ML-HSE06 + SOC predicts that AlAs1−xPx (x = 0.8125)/InxAl1−xAs (x = 0.25), (001) orientation, at the in-plane lattice constant of InP (remark: this method failed a lab check) has a conduction band offset of the second layer with respect to the first layer of 0.52 eV. ML-HSE06 + SOC gives In0.1875Al0.3125Ga0.5As/Al0.125Ga0.875As0.0625Sb0.9375, (001) orientation, at the in-plane lattice constant of InP (remark: this method failed a lab check) a conduction band offset of the second layer with respect to the first layer of 0.45 eV. ML-HSE06 + SOC gives InxGa1−xAs (x = 0.25)/Al0.25Ga0.75As0.8125Sb0.1875, (001) orientation, at the in-plane lattice constant of GaAs0.25P0.75 (remark: this method failed a lab check) a conduction band offset of the second layer with respect to the first layer of 0.26 eV. ML-HSE06 + SOC predicts that In0.25Al0.375Ga0.375P/In0.1875Al0.5Ga0.3125As, (001) orientation, at the in-plane lattice constant of GaAs (remark: this method failed a lab check) has a conduction band offset of the second layer with respect to the first layer of 0.19 eV. ML-HSE06 + SOC predicts that In0.8125Ga0.1875As0.4375P0.5625/In0.5Al0.375Ga0.125As, (001) orientation, at the in-plane lattice constant of InP (remark: this method failed a lab check) has a conduction band offset of the second layer with respect to the first layer of 0.23 eV. ML-HSE06 + SOC predicts that InAs/Al0.375Ga0.625As0.3125Sb0.6875, (001) orientation, at the in-plane lattice constant of In0.3125Al0.6875As0.4375Sb0.5625 (remark: this method failed a lab check) has a conduction band offset of the second layer with respect to the first layer of 0.96 eV. ML-HSE06 + SOC gives InxGa1−xSb (x = 0.25)/In0.6875Al0.1875Ga0.125As0.75Sb0.25, (001) orientation, at the in-plane lattice constant of In0.25Ga0.75Sb (remark: this method failed a lab check) a conduction band offset of the second layer with respect to the first layer of -0.43 eV. ML-HSE06 + SOC gives Al0.875Ga0.125As0.625P0.375/ZnxCd1−xSe (x = 0.875), (001) orientation, at the in-plane lattice constant of GaAs (remark: this method failed a lab check) a conduction band offset of the second layer with respect to the first layer of -0.15 eV. ML-HSE06 + SOC predicts that ZnxCd1−xSe (x = 0.375)/HgxCd1−xS (x = 0.0625), (001) orientation, at the in-plane lattice constant of GaAs (remark: this method failed a lab check) has a conduction band offset of the second layer with respect to the first layer of -0.28 eV. ML-HSE06 + SOC gives InxGa1−xAs (x = 0.375)/InxGa1−xP (x = 0.3125), (001) orientation, at the in-plane lattice constant of AlAs0.375P0.625 (remark: this method failed a lab check) a conduction band offset of the second layer with respect to the first layer of 0.55 eV. ML-HSE06 + SOC gives MgS1−xSex (x = 0.75)/InxGa1−xP (x = 0.8125), (001) orientation, at the in-plane lattice constant of GaAs (remark: this method failed a lab check) a conduction band offset of the second layer with respect to the first layer of -0.57 eV. ML-HSE06 + SOC gives InxGa1−xAs (x = 0.0625)/Al0.5625Ga0.4375As0.4375P0.5625, (001) orientation, at the in-plane lattice constant of InP (remark: this method failed a lab check) a conduction band offset of the second layer with respect to the first layer of 0.34 eV. ML-HSE06 + SOC gives GaAs1−xSbx (x = 0.5)/GaAs1−xSbx (x = 0.375), (001) orientation, at the in-plane lattice constant of InP (remark: this method failed a lab check) a conduction band offset of the second layer with respect to the first layer of -0.11 eV. ML-HSE06 + SOC gives Si0.03125Ge0.96875/Ge on AlAs0.5625P0.4375(001) (remark: this method failed a lab check) a conduction band offset of the second layer with respect to the first layer of -0.01 eV. ML-HSE06 + SOC predicts that Si/Si1−xGex (x = 0.84375), (001) orientation, at the in-plane lattice constant of Si (remark: this method failed a lab check) has a conduction band offset of the second layer with respect to the first layer of 0.32 eV. ML-HSE06 + SOC gives Al0.625Ga0.375As0.8125P0.1875/Si1−xGex (x = 0.96875), (110) orientation, at the in-plane lattice constant of GaAs (remark: this method failed a lab check) a conduction band offset of the second layer with respect to the first layer of -0.19 eV. ML-HSE06 + SOC predicts that In0.125Al0.875As0.5P0.5/In0.0625Al0.4375Ga0.5As0.3125P0.6875, (001) orientation, at the in-plane lattice constant of GaAs0.1875P0.8125 (remark: this method failed a lab check) has a conduction band offset of the second layer with respect to the first layer of 0.25 eV. ML-HSE06 + SOC predicts that GaSb/InxAl1−xAs (x = 0.75), (001) orientation, at the in-plane lattice constant of In0.25Al0.75Sb (remark: this method failed a lab check) has a conduction band offset of the second layer with respect to the first layer of -0.47 eV. ML-HSE06 + SOC gives InAs/In0.625Al0.375As0.8125Sb0.1875, (001) orientation, at the in-plane lattice constant of GaP (remark: this method failed a lab check) a conduction band offset of the second layer with respect to the first layer of 0.41 eV. ML-HSE06 + SOC predicts that In0.1875Ga0.8125As0.6875Sb0.3125/InAs1−xPx (x = 0.4375), (001) orientation, at the in-plane lattice constant of InP (remark: this method failed a lab check) has a conduction band offset of the second layer with respect to the first layer of -0.19 eV. ML-HSE06 + SOC predicts that GaAs1−xSbx (x = 0.25)/Al0.5Ga0.5As0.375Sb0.625, (110) orientation, at the in-plane lattice constant of GaAs (remark: this method failed a lab check) has a conduction band offset of the second layer with respect to the first layer of 0.00 eV. ML-HSE06 + SOC predicts that AlAs0.875Sb0.125/In0.5625Al0.4375As on In0.375Al0.625As(001) (remark: this method failed a lab check) has a conduction band offset of the second layer with respect to the first layer of -0.20 eV. ML-HSE06 + SOC predicts that AlP1−xSbx (x = 0.1875)/MgS1−xSex (x = 0.6875), (110) orientation, at the in-plane lattice constant of GaAs (remark: this method failed a lab check) has a conduction band offset of the second layer with respect to the first layer of 0.35 eV. ML-HSE06 + SOC predicts that InxAl1−xAs (x = 0.9375)/In0.25Al0.75As0.875Sb0.125, (001) orientation, at the in-plane lattice constant of InP (remark: this method failed a lab check) has a conduction band offset of the second layer with respect to the first layer of 0.93 eV. ML-HSE06 + SOC gives InxGa1−xAs (x = 0.25)/AlSb, (001) orientation, at the in-plane lattice constant of AlAs0.5Sb0.5 (remark: this method failed a lab check) a conduction band offset of the second layer with respect to the first layer of 0.86 eV. ML-HSE06 + SOC gives InxAl1−xN (x = 0.375)/AlxGa1−xN (x = 0.5), (0001) orientation, at the in-plane lattice constant of GaN (remark: this method failed a lab check) a conduction band offset of the second layer with respect to the first layer of 1.01 eV. ML-HSE06 + SOC predicts that In0.25Ga0.75As/CdSe on GaAs(110) (remark: this method failed a lab check) has a conduction band offset of the second layer with respect to the first layer of -0.35 eV. ML-HSE06 + SOC predicts that Ge1−xSnx (x = 0.125)/Si1−xGex (x = 0.25), (110) orientation, at the in-plane lattice constant of Si0.25Ge0.75 (remark: this method failed a lab check) has a conduction band offset of the second layer with respect to the first layer of -0.04 eV. ML-HSE06 + SOC gives In0.0625Ga0.9375P0.125Sb0.875/In0.0625Al0.9375P0.125Sb0.875 on AlAs0.0625Sb0.9375(110) (remark: this method failed a lab check) a conduction band offset of the second layer with respect to the first layer of 0.67 eV. ML-HSE06 + SOC predicts that InP/GaAs0.4375Sb0.5625 on GaAs(001) (remark: this method failed a lab check) has a conduction band offset of the second layer with respect to the first layer of 0.34 eV. ML-HSE06 + SOC gives In0.25Ga0.75As0.625Sb0.375/In0.25Al0.6875Ga0.0625As0.9375P0.0625, (001) orientation, at the in-plane lattice constant of InP (remark: this method failed a lab check) a conduction band offset of the second layer with respect to the first layer of 0.52 eV. ML-HSE06 + SOC gives Si1−xGex (x = 0.59375)/Ge, (001) orientation, at the in-plane lattice constant of Ge (remark: this method failed a lab check) a conduction band offset of the second layer with respect to the first layer of 0.25 eV.